Zr2Si on 3C-SiC(110) by ML-r²SCAN with HSE06 band edges (remark: this method failed a lab check) => Schottky barrier height for electrons 0.55 eV
CoSi on top of 4H-SiC (000-1) by ML-r²SCAN with HSE06 band edges (remark: this method failed a lab check) => Schottky barrier height for electrons 1.31 eV
TiCu on top of β-Ga<sub>2</sub>O<sub>3</sub> (001) by ML-r²SCAN with HSE06 band edges (remark: this method failed a lab check) => Schottky barrier height for electrons -0.07 eV
ZrRh<sub>3</sub> on top of Si (111) by ML-r²SCAN with HSE06 band edges (remark: this method failed a lab check) => Schottky barrier height for electrons 0.58 eV
Hf<sub>2</sub>Pd on top of 6H-SiC (000-1) by ML-r²SCAN with HSE06 band edges (remark: this method failed a lab check) => Schottky barrier height for electrons 0.76 eV
La4Rh3 on diamond(001) by ML-r²SCAN with HSE06 band edges (remark: this method failed a lab check) => Schottky barrier height for electrons 4.30 eV
Pd3Sn on 6H-SiC(0001) by ML-r²SCAN with HSE06 band edges (remark: this method failed a lab check) => Schottky barrier height for electrons 1.27 eV
Yb<sub>3</sub>Ge<sub>5</sub> on top of Si (111) by ML-r²SCAN with HSE06 band edges (remark: this method failed a lab check) => Schottky barrier height for electrons 0.28 eV
Mg<sub>2</sub>La on top of Ga<sub>2</sub>AsSb (001) by ML-r²SCAN with HSE06 band edges (remark: this method failed a lab check) => Schottky barrier height for electrons -0.16 eV
YIn<sub>3</sub> on top of InP (110) by ML-r²SCAN with HSE06 band edges (remark: this method failed a lab check) => Schottky barrier height for electrons 0.13 eV
FeB4 on Si(110) by ML-r²SCAN with HSE06 band edges (remark: this method failed a lab check) => Schottky barrier height for electrons 0.47 eV
ScSn<sub>2</sub> on top of GaN (0001) by ML-r²SCAN with HSE06 band edges (remark: this method failed a lab check) => Schottky barrier height for electrons 0.88 eV
Cu<sub>2</sub>Sb on top of Si (001), with interfacial Te by ML-r²SCAN with HSE06 band edges (remark: this method failed a lab check) => Schottky barrier height for electrons 0.32 eV
ScSb on top of β-Ga<sub>2</sub>O<sub>3</sub> (-201) by ML-r²SCAN with HSE06 band edges (remark: this method failed a lab check) => Schottky barrier height for electrons -0.21 eV
TaAl<sub>3</sub> on top of 6H-SiC (0001) by ML-r²SCAN with HSE06 band edges (remark: this method failed a lab check) => Schottky barrier height for electrons 1.20 eV
RhSb on top of Si (111) by ML-r²SCAN with HSE06 band edges (remark: this method failed a lab check) => Schottky barrier height for electrons 0.59 eV
Ti<sub>2</sub>Pd on top of c-BN (001) by ML-r²SCAN with HSE06 band edges (remark: this method failed a lab check) => Schottky barrier height for electrons 3.02 eV
ScSb on top of CdS (0001) by ML-r²SCAN with HSE06 band edges (remark: this method failed a lab check) => Schottky barrier height for electrons -0.17 eV
YZn on top of β-Ga<sub>2</sub>O<sub>3</sub> (100) by ML-r²SCAN with HSE06 band edges (remark: this method failed a lab check) => Schottky barrier height for electrons 0.03 eV
TaPd<sub>2</sub> on top of Si (001), with interfacial Al by ML-r²SCAN with HSE06 band edges (remark: this method failed a lab check) => Schottky barrier height for electrons 0.59 eV
WN on top of AlGaAs<sub>2</sub> (001) by ML-r²SCAN with HSE06 band edges (remark: this method failed a lab check) => Schottky barrier height for electrons 0.81 eV
WNi<sub>4</sub> on top of 6H-SiC (0001) by ML-r²SCAN with HSE06 band edges (remark: this method failed a lab check) => Schottky barrier height for electrons 1.29 eV
MgIr<sub>2</sub> on top of ZnO (0001) by ML-r²SCAN with HSE06 band edges (remark: this method failed a lab check) => Schottky barrier height for electrons -0.53 eV
Hf<sub>5</sub>Si<sub>3</sub> on top of Si (111), with interfacial Ir by ML-r²SCAN with HSE06 band edges (remark: this method failed a lab check) => Schottky barrier height for electrons 0.47 eV